| Formula | Space group | System | Method | Remark | Result |
|---|---|---|---|---|---|
| Cu2CdMnTe2S2 | C2 | S antisite on the Te site, defect formation energy minimized over growth conditions | ML-r²SCAN with HSE06 band edges | further charges may be stable | defect formation energy of the -1 charge state for E_F at the valence band edge 1.73 eV |
| Cs2ReN3 | Cc | - | ML-r²SCAN + spin-orbit coupling | - | E_g (r2SCAN+SOC) 1.88 eV |
| Rh3GaBi2 | Cmcm | - | ML-r2SCAN meta-GGA | - | imaginary part of the dielectric constant due to interband transitions at 3 eV 11.2 |
| Ba4Sr4GePtO12 | C2/c | - | ML-r2SCAN meta-GGA | - | crystallographic density D_x 6.24 g cm⁻³ |
| Mg7HgPb8F32 | P-1 | - | ML-DD-r²SCANH with spin-orbit coupling | - | DD-r2SCANH minimum direct gap minus fundamental gap 0.030 eV |
| BaLu4PbI16 | Cmmm | - | ML-HSE06 hybrid DFT | - | estimated minimum direct band gap 3.58 eV |
| CaPt2GaGe | I4mm | - | ML-r2SCAN meta-GGA | - | unscreened free-electron (Drude) plasma energy 5.00 eV |
| C13H17FO2 | C2 | - | ML-r2SCAN meta-GGA | - | r2SCAN E_g w/o SOC 4.23 eV |
| MnRhIr6 | P4/mmm | - | ML-r2SCAN meta-GGA | - | E_coh 6.59 eV atom⁻¹ |
| Sr4SnTe5 | P-3m1 | - | ML-r²SCAN+rVV10 shifted to the HSE06 gap | - | optical anisotropy Δn in the long-wavelength limit 0.054 |
| LaSnZnAs2 | P2_1/m | - | ML-r2SCAN meta-GGA | - | C33 91 GPa |
| Ba6RhAu2Ag | R3 | - | ML-r2SCAN meta-GGA | - | C12 15 GPa |
| Tl6WO12 | R-3 | at a temperature of 300 K | ML-r2SCAN meta-GGA | - | lattice thermal conductivity κ_l in the c direction 2.19 W/mK |
| Al0.4375Ga0.5625As0.5P0.5/AlGaAs (56.25% Al) heterojunction, (001) orientation, at the in-plane lattice constant of GaAs | - | - | ML-HSE06 + spin-orbit coupling | - | estimated band gap E_g of the second layer 1.95 eV |
| Zn3SiAg6Ge2Te12 | P-6m2 | - | ML-r²SCAN+rVV10 | - | net spin moment 0.000 μB/atom |
| ZrIrMo2 | P4/mmm | - | ML-r2SCAN meta-GGA | - | imaginary part of the dielectric constant due to interband transitions at 1.5 eV 36.2 |